{"compound": "solid solution of oxygen in nickel at a temperature of 800 K", "method": "ML-r²SCAN", "free energy change per solute atom on segregation from the bulk to grain boundaries [eV]": -1.28}
{"compound": "glassy Al-Hf-O (cation ratio Al:Hf = 69:31)", "method": "ML-r²SCAN+rVV10", "remark": "a learned potential made the glass", "formation energy per atom (E_form) [eV/atom]": -3.40}
{"compound": "ordered InGaSi₀.₆Sn₀.₄TeSe", "space_group": "P3m1, no. 156", "method": "ML-r²SCAN", "electron effective mass [mₑ]": 0.182}
{"compound": "LaPt₂InSi", "space_group": "P4/nmm, no. 129", "method": "ML-r²SCAN", "shear modulus [GPa]": 34.6}
{"compound": "solid solution of gold in ruthenium at a temperature of 700 K", "method": "ML-r²SCAN", "free energy change per solute atom on segregation from the bulk to grain boundaries [eV]": -0.69}
{"compound": "LaZn contact to InP(100)", "method": "ML-r²SCAN with HSE06 band edges", "remark": "this method failed a lab check", "Φ_Bn [eV]": -0.01}
{"compound": "CdSnP2", "space_group": "I-42d", "system": "Cd migration by the interstitial mechanism, charge: 2, path: the easiest", "method": "ML-HSE06 on a learned potential's paths", "diffusion barrier [eV]": 0.40}
{"compound": "AgBaCe₂(SiO₃)₄F", "space_group": "P6₃/mmc, no. 194", "method": "ML-r²SCAN+U and HSE06", "high-frequency relative permittivity": 2.90}
{"compound": "SrPbV2O8", "space_group": "C2/c", "method": "ML-r²SCAN+U", "valence-band hole effective mass [mₑ]": 4.1}
{"compound": "ordered K₀.₆Na₀.₄As₁.₅P₀.₅", "space_group": "Cc, no. 9", "method": "ML-r²SCAN+rVV10", "valence-band hole effective mass [mₑ]": 3.07}
{"compound": "two-layer LuSe₃", "method": "ML-r²SCAN+rVV10", "remark": "this method failed a lab check", "interlayer separation energy [J m⁻²]": 0.385}
{"compound": "In0.5Ga0.5P/In0.1875Al0.75Ga0.0625As0.6875Sb0.3125 on InP(001)", "method": "ML-HSE06 + spin-orbit coupling", "remark": "this method failed a lab check", "hole barrier from In₀.₅Ga₀.₅P into In₀.₁₈₇₅Al₀.₇₅Ga₀.₀₆₂₅As₀.₆₈₇₅Sb₀.₃₁₂₅ [eV]": -0.24}
{"compound": "Zr₅NbC₅(0 0 1) surface", "space_group": "C2/m, no. 12", "method": "ML-r²SCAN", "r²SCAN ΔE_ads(H) [eV]": -1.35}
{"compound": "glassy zinc-selenium (24 at.% Zn and 76 at.% Se)", "method": "ML-r²SCAN+rVV10", "remark": "a learned potential made the glass", "modulus of elasticity in tension [GPa]": 20.8}
{"compound": "Ca(001)/In₂O₃(112̄0) (corundum type) interface", "method": "ML-r²SCAN+rVV10", "remark": "this method failed a lab check", "work of separation (WoS) [J m⁻²]": 3.01}
{"compound": "Hf₄MnVO₁₂", "space_group": "Ama2, no. 40", "method": "ML-r²SCAN+U and HSE06", "high-frequency relative permittivity": 4.60}
{"compound": "CaY₂ZrSeTe₅", "space_group": "Cm, no. 8", "method": "ML-r²SCAN", "shear modulus [GPa]": 19.6}
{"compound": "glassy B-Mg-Zr-O (cation ratio B:Mg:Zr = 52:27:21)", "method": "ML-r²SCAN", "remark": "a learned potential made the glass", "ε(0)": 9.3}
{"compound": "Ni2CCo", "space_group": "Pmn21", "system": "C and Co on each other's sites, charge: 0", "method": "ML-r²SCAN", "energy cost of swapping two nearby atoms [eV]": 3.78}
{"compound": "CaRhIrP₂", "space_group": "P3₂21, no. 154", "method": "ML-r²SCAN", "E_f [eV/atom]": -1.05}
{"compound": "Sr₃Ga₂O₆", "space_group": "I4/mmm, no. 139", "system": "La substituting for Sr (La_Sr)", "method": "ML-r²SCAN with HSE06 band edges", "remark": "further charges may be stable", "transition level ε(+/0) measured from the VBM [eV]": 2.85}
{"compound": "ZnSb₂Cl₂", "space_group": "R3̄m, no. 166", "method": "ML-HSE06+D3", "E_f [eV/atom]": -0.72}
{"compound": "Ca2LaZn2Cu4Rh4", "space_group": "C2", "method": "ML-r²SCAN, quasi-harmonic to first order", "α_V/3 at 300 K (r2SCAN) [ppm/°C]": 12.3}
{"compound": "glassy Si-Sr-La-Y-O (cation ratio Si:Sr:La:Y = 48:39:7:6)", "method": "ML-r²SCAN", "remark": "a learned potential made the glass", "formation energy per atom (ΔE_f) [eV/atom]": -3.23}
{"compound": "glassy Zr-doped Ta₂O₅ (15 cation % Zr)", "method": "ML-r²SCAN+rVV10", "remark": "a learned potential made the glass", "formation energy per atom (E_form) [eV/atom]": -3.11}
{"compound": "Hf5P3", "space_group": "P63/mcm", "method": "ML-r²SCAN", "ρ(300 K) [uOhm cm]": 91}
{"compound": "Fr2NaYF6", "space_group": "Fm-3m", "system": "(100) surface", "method": "ML-r²SCAN", "VBM depth below vacuum [eV]": 6.93}
{"compound": "V₅Mo₂Pt", "space_group": "I4/mmm, no. 139", "method": "ML-r²SCAN", "bare plasma frequency ω_pl [eV]": 4.44}
{"compound": "Y3CuSnS7", "space_group": "P63", "method": "ML-r²SCAN", "high-frequency relative permittivity": 7.03}
{"compound": "amorphous Si24Ge12Se64", "method": "ML-r²SCAN+rVV10", "remark": "a learned potential made the glass", "formation energy per atom (E_form) [eV/atom]": -0.32}
{"compound": "Ca₄SiO₂", "space_group": "C2/m, no. 12", "method": "ML-r²SCAN", "E_f [eV/atom]": -1.94}
{"compound": "glassy arsenic-selenium-sulfur (37 at.% As, 31 at.% Se and 32 at.% S)", "method": "an ML model of a learned potential", "density (d) [g/cm³]": 3.58}